{"compound": "K2AgSb (potassium silver antimonide)", "space_group": "Cmcm", "system": "substitutional tin on the antimony site (Sn(Sb)), in the growth that favours it most", "method": "ML-r²SCAN+rVV10 with HSE06 band edges", "remark": "further charges may be stable", "energy of defect formation with the Fermi level at the gap centre [eV]": 0.65}